Surrogate-model predictions

{"compound": "alpha-Al2O3", "space_group": "R-3c", "system": "Be on Al's site next to interstitial H", "method": "estimated DFT-HSE06", "binding energy of the complex (> 0 is attractive) for n-type limit, EF = Ec [eV]": -0.3}
{"compound": "quartz (silica)", "space_group": "No. 154", "system": "native O interstitial complexed with Al replacing Si", "method": "surrogate DFT-HSE06", "binding energy of the complex (> 0 is attractive) for p-type limit, EF = Ev [eV]": 1.77}
{"compound": "monoclinic HfO2", "space_group": "P21/c", "system": "Be on Hf's site next to interstitial Co", "method": "ML-DFT-HSE06", "binding energy of the complex (> 0 is attractive) for (Be_Hf–Co_i)^-1 from Be_Hf^-2 + Co_i^+1 [eV]": 1.76}
{"compound": "zinc-blende silicon carbide", "system": "Be replacing C complexed with Ag replacing Si", "method": "ML-predicted DFT-HSE06", "binding energy of the complex (> 0 is attractive) for neutral pair from neutral constituents [eV]": 2.51}